Surrogate-model predictions

Compound; Functional; Remark; Result
orthorhombic perovskite SrNbO3 (010)/TiAl3-type NbGa3 (001) interface; surrogate r2SCAN+rVV10; -; work of separation per unit area 2 J m⁻²
hexagonal LiPd (10-11)/α-Al (100) interface; surrogate r2SCAN+rVV10; -; work of separation per unit area 2.8 J m⁻²
rutile-type RuO2 (100)/monoclinic In2Ge2O7 (010) interface; surrogate r2SCAN+rVV10; this method failed a lab check: work of separation; work of separation per unit area 1 J m⁻²
Fdd2 Y3Ge5(001) on Fm-3m KH(100); surrogate r2SCAN+rVV10; this method failed a lab check: work of separation; work of separation per unit area 0.5 J m⁻²
Al(001) on SnO2-ended BaSnO3(001) (cubic perovskite structure); surrogate r2SCAN+rVV10; this method failed a lab check: a work of adhesion's change between two substrates; interface separation energy 2 J m⁻²
tetragonal ZrH2 (101)/hexagonal NbN (10-12) interface; surrogate r2SCAN+rVV10; -; work of separation per unit area 3.5 J m⁻²
cubic HfW2 (111)/α-GaF3 (0001) interface; surrogate r2SCAN+rVV10; this method failed a lab check: work of separation; work of separation per unit area 3.1 J m⁻²
tetragonal KAgO (101)/rhombohedral Ga2O3 (01-12) interface; surrogate r2SCAN+rVV10; -; work of separation per unit area 1.1 J m⁻²